According to ML-r2SCAN+rVV10, the (11-1) surface of Y6Ga2SbTe3 [C2/m] has a vacuum work function of 3.54 eV.
According to ML-r²SCAN, ZrNiAl(11$\bar{2}$1) [P$\bar{6}$2m, No. 189] has a vacuum work function of 4.19 eV.
At the ML-r²SCAN level, Th$_{5}$Al$_{6}$(100) [Cmmm, No. 65] shows a vacuum work function of 3.21 eV.
According to ML-r²SCAN, Cu$_{3}$La$_{2}$(01$\bar{1}$2) [R$\bar{3}$m, No. 166] has a vacuum work function of 2.71 eV.
According to ML-r²SCAN, La$_{3}$PN$_{5}$(102) [I4/mcm, No. 140] has a vacuum work function of 3.29 eV.
According to ML-r²SCAN, Ti$_{2}$ZnSn(103) [I4/mmm, No. 139] has a vacuum work function of 4.09 eV.
At the ML-r2SCAN+rVV10 level, HfZrNi$_{4}$(10$\bar{1}$0) [P$\bar{3}$m1, No. 164] shows a vacuum work function of 3.96 eV.
According to ML-GGA-PBEsol, CaCo$_{5}$P$_{3}$(041) [Cmcm, No. 63] has a vacuum work function of 3.88 eV.